Estimated by a model fitted to DFT

zinc-blende InP, N substituting for P in the first coordination shell of a vacant In site by ML-HSE06 => association energy for N_P(0) + v_In(-2) → N_P–v_In(-2) 0.39 eV
silicon, H_Si-Fe_i complex by estimated HSE06 => binding energy (attraction positive) for H_Si(-1) + Fe_i(+1) → H_Si–Fe_i(0) 1.19 eV
cuprite Cu2O, Cl on O's site next to Li on Cu's site by ML-predicted HSE06 => complex binding energy, Cl_O(-1) + Li_Cu(0) → Cl_O–Li_Cu(-1) 0.07 eV
anatase TiO2, nearest-neighbor pair of a Na_i interstitial and an extra, interstitial H atom by ML-HSE06 => binding energy of the pair in charge state +2 -0.03 eV
diamond, 1NN complex of Mo on the C sublattice with Si occupying one C site by ML-predicted HSE06 => binding energy (positive if they attract) (Fermi level at the conduction band's bottom) -0.45 eV
litharge-type SnO, Mn_Sn-F_i complex by ML-HSE06 => binding energy (positive if they attract) (Mn_Sn(+1) + F_i(-1) → Mn_Sn–F_i(0)) 0.57 eV
HfZrO4 [Pc], C on O's site next to Sb on Zr's site, an ordered alloy by estimated HSE06 => binding energy for C_O(+2) + Sb_Zr(+1) → C_O–Sb_Zr(+3) 0.88 eV
4H-SiC [P63mc], F on Si's site next to Ga on C's site by surrogate HSE06 => Fermi-level-dependent binding energy at the valence band's top 2.03 eV
α-Al2O3, Ge on Al's site next to S on O's site by ML-HSE06 => reaction energy gain for Ge_Al(+1) + S_O(+4) → Ge_Al–S_O(+5) -1.44 eV
wurtzite ZnO, 1NN complex of Sc substituting for Zn with N occupying one O site by ML-HSE06 => binding energy with the Fermi level at the conduction band's bottom 0.75 eV
monoclinic HfO2, Mo_Hf-Cu_i pair by estimated HSE06 => binding energy of the pair in charge state -3 0.63 eV
ceria (CeO2) [Fm-3m], Sr on Ce's site next to interstitial Li by ML-HSE06 => binding energy, neutral complex from neutral partners 3.14 eV
rutile GeO2, Cl interstitial beside substitutional Y on the Ge sublattice by surrogate HSE06 => energy gain upon Y_Ge(-1) + Cl_i(-1) → Y_Ge–Cl_i(-2) 0.45 eV
β-Si3N4, Sn on Si's site next to interstitial H by surrogate HSE06 => charge-neutral pair binding energy 0.37 eV
rock-salt MgO, Ti at a Mg site next to Zr replacing a Mg atom by ML-HSE06 => binding energy (attraction positive) for Ti_Mg(0) + Zr_Mg(0) → Ti_Mg–Zr_Mg(0) 0.49 eV
In0.5Ga0.5As, with In and Ga in alternate (001) planes (the real alloy is mostly random), single Lu atom replacing In next to the In vacancy by surrogate HSE06 => association energy for Lu_In(0) + v_In(-2) → Lu_In–v_In(-2) 0.14 eV